Source of all values: a machine-learned model estimating the named method's output, not calculations or measurements. Some random noise has been added.

For one Mo atom in place of a host Si atom as a nearest neighbour of an interstitial Pt atom in Si (remark: all defects neutral), we find the ML-HSE06 pairwise binding energy to be 1.53 eV.
Based on ML-HSE06, the total association energy (energy released when the vacancy and all dopants come together, all species neutral) for the vacancy-dopant cluster P3SbV in germanium is estimated at 5.8 eV.
Using ML-r2SCAN+rVV10, we find that the relaxed work of separation for the interface between Ag(111) and Ti5Si3(10-10) (Mn5Si3 structure) containing C at a dose of 4.6e14 cm^-2 (remark: this method has passed no lab check, and failed one on pairs that react) is 1.5 J/m².
In ML-r2SCAN+rVV10, the relaxed separation work (lower of the values for leaving the impurity on the film or on the substrate) associated with the CuPd(110)/PtCoO2(11-20) (delafossite structure) boundary decorated with S at an areal density of 11.3 nm^-2 (remark: this method has passed no lab check, and failed one on pairs that react) is 1.7 J/m².
This section concerns Sr on the Ga sublattice and one C atom in place of a host O atom side by side in Ga2O3, whose binding energy (energy released when two neutral defects form a neutral pair) in ML-HSE06 is 0.9 eV.
For the relaxed separation work (lower of the values for leaving the impurity on the film or on the substrate) for the La(111)/B-ended CuAl2-type Ta2B(001) boundary decorated with N at 1.00 monolayer coverage (remark: this method has passed no lab check, and failed one on pairs that react), the ML-r2SCAN+rVV10 value is about 2.78 J/m2.
Density functional theory with ML-r2SCAN puts the interface segregation energy (lowest-energy interface site minus semiconductor bulk site) for one Ag atom in an interstitial position at the Ge(111) face beneath a layer of Yb (remark: an idealized interface) at -2.3 eV.
System: a single N4V defect in germanium after capturing the Ti interstitial; functional: ML-HSE06; attachment energy (one extra neutral interstitial joining a neutral cluster, positive if bound): 2.56 eV.
[ML-r2SCAN] The impurity-modified work of separation for K(110) on MoC(10-11) (tungsten carbide structure) with 5.0 atoms of F per square nanometre where the two meet (remark: not checked against measurements) is 0.7 J/m².
With ML-HSE06, the defect binding energy (pair and separate parts all uncharged, positive means bound) for a complex of the O_i defect and substitutional As on the Si site at nearest-neighbour separation in SiGe (F-43m) is 0.51 eV.
Property: neutral-state binding energy; system: rutile SnO2 with Li substituting for Sn sitting right next to the Ti_i defect; ML-HSE06 value: 9.28 eV.
The neutral complex binding energy for a defect pair in Si (Fd-3m) with an extra Li atom between lattice sites next to substitutional S, according to ML-HSE06, is 0.5 eV.
In the ML-HSE06 description of the defect formed when an empty Ce lattice site captures an interstitial Na atom in fluorite CeO2 (remark: all defects neutral), the defect-pair binding energy is 4.5 eV.
Property: total binding energy; system: the vacancy-dopant cluster GaAl3V in silicon (remark: all defects neutral); ML-HSE06 value: about 4.7 eV.
According to ML-HSE06, the total complex binding energy (summed formation energies of the neutral constituents minus that of the neutral cluster) for the Bi2Mg2V complex in Si equals about 7.2 eV.
Within the ML-HSE06 approximation, the defect binding energy (pair and separate parts all uncharged, positive means bound) for a complex of Li at a site normally held by Ge and Nb occupying one Si site at nearest-neighbour separation in SiGe, ordered as zinc blende (the real alloy is random) takes the value 3.57 eV.
